CaGaSeS (110) surface in Cc by ML-r2SCAN+rVV10 => surface energy σ 0.6 J m-2
La16Ir4Ru2Pt in P-31m, (0001) surface by ML-r2SCAN => surface energy σ 0.6 J m-2
kolbeckite (ScPO$_4$·2H$_2$O), (111) surface by ML-r2SCAN => surface energy σ 0.6 J m-2
MnMo$_6$C$_6$Se$_2$S$_7$ (111) surface in Pn$\bar{3}$ by ML-r2SCAN+rVV10 => surface energy σ 1.2 J m-2
NdOF (211) surface in F$\bar{4}$3m by ML-r2SCAN => surface energy σ 1.2 J m-2
Ca$_2$HfZrS$_6$ (010) surface in P2$_1$/c by ML-r2SCAN+rVV10 => surface energy σ 0.8 J m-2
TaMnRuRh (100) surface in F$\bar{4}$3m by ML-r2SCAN => surface energy σ 2.8 J m-2
Y5Nb2N8 in Immm, (110) surface by ML-r2SCAN => surface energy σ 1.1 J m-2
Mn$_2$Fe$_2$SbSi (01$\bar{1}$2) surface in P3m1 by ML-r2SCAN => surface energy σ 1.1 J m-2
Na$_3$Sc$_2$NpSe$_6$ (20$\bar{1}$) surface in C2/m by ML-r2SCAN+rVV10 => surface energy σ 0.6 J m-2
Sc$_6$Mg$_2$CS (331) surface in Fm$\bar{3}$m by ML-r2SCAN => surface energy σ 1.4 J m-2
Bi2AlS3 in P4/mmm, (110) surface by ML-r2SCAN => surface energy σ 0.1 J m-2
BaAgSe2 in P4/nmm, (102) surface by ML-r2SCAN => surface energy σ 0.4 J m-2
Y3WB7 in Cmcm, (011) surface by ML-r2SCAN => surface energy σ 2.2 J m-2
Hf$_{12}$NbMo$_3$C$_6$N$_2$ (12$\bar{3}$2) surface in R$\bar{3}$m by ML-PBEsol => surface energy σ 2.5 J m-2
CuCd$_3$InS$_5$ (010) surface in Ama2 by ML-r2SCAN => surface energy σ 0.4 J m-2